According to ML-HSE06, CsK₃Br₄ (Pm3̄m, no. 221) has an estimated VBM–CBM gap of 5.5 eV.

According to ML-HSE06, GeV₄Te₄S₄ (F4̄3m, no. 216) has an estimated VBM–CBM gap of 0.3 eV.

At the ML-HSE06 level, Zn₃Cu₂Si₉Pt₃ (P4/nmm, no. 129) shows an estimated VBM–CBM gap of 0.0 eV.

According to ML-HSE06, Mg2TaGeRh2 (Pmmm) has an estimated VBM–CBM gap of 0.0 eV.